Within ML-r²SCAN+rVV10 with HSE06 band edges, a trigonal Sb₂Te (0001) contact to tetragonal BaO₂ (001) (remark: this method failed a lab check) is found to have an electron Schottky barrier of 2.37 eV.
a cubic NiAl (111) contact to monoclinic Ga₂O₃ (100) was studied in ML-r²SCAN+rVV10 with HSE06 band edges (remark: this method failed a lab check), where its electron Schottky barrier equals 0.02 eV.